Machine-learning estimates, not calculations

According to surrogate HSE06, a nearest-neighbor pair of interstitial Na and a Ga atom at an interstitial site in beta-Ga2O3 (remark: shallow levels aren't counted) has a E(+2/0) − E_VBM of 4.14 eV. At the ML-predicted HSE06 level, the La-on-Cu substitution and the Ta-on-Cu substitution side by side in cuprite Cu2O (remark: shallow levels aren't counted) shows a CBM-referenced depth of ε(+3/+2) of 1.59 eV. At the estimated HSE06 level, an extra, interstitial C atom next to a Li interstitial in C (Fd-3m) (remark: shallow levels aren't counted) shows a +1/0 ionization level above the VBM of 2.15 eV. At the ML-estimated r2SCAN meta-GGA level, vanadium interstitial migration in monoclinic zirconium dioxide (P2_1/c) (q = +3) shows a migration barrier of 2.33 eV. According to surrogate HSE06, a complex of one Ni atom in an interstitial position and substitutional Na on the Si site at nearest-neighbour separation in 4H-SiC has a binding energy at E_F = the conduction band's bottom of 0.73 eV. At the ML-HSE06 level, the 1NN complex of the Al_W substitutional defect with Ag at a site normally held by W in bulk 2H-WS2 (remark: shallow levels aren't counted) shows a transition level for -1/-2 relative to the VBM of 0.62 eV. At the surrogate HSE06 level, interstitially diffusing Ti, q = +3 in HfO2 (monoclinic) shows a hopping barrier for long-range diffusion of 2.64 eV. At the surrogate HSE06 level, the P_Si-K_i pair in alpha-quartz SiO2 (P3221) shows an energy gain upon P_Si(-1) + K_i(-1) → P_Si–K_i(-2) of 0.51 eV. At the surrogate HSE06 level, the first-neighbour pair formed by substitutional Mg on the Al site and the Sc-on-Al substitution in wurtzite AlN (P63mc) (remark: shallow levels aren't counted) shows a transition level above valence band (0/-1) of 0.72 eV. At the ML-HSE06 level, the Li interstitial immediately neighbouring one C atom in an interstitial position in diamond cubic Si (Fd-3m) shows a binding energy (positive if they attract) (between neutral defects) of 1.34 eV.